Surrogate-model predictions for known or invented materials (not first-principles results)

[ML-r2SCAN] NdIrP (I41md): CIELAB lightness L* = 74.8
[ML-r2SCAN] As2 Co1 O7 Rb1 (P-1): estimated direct band gap = 1.36 eV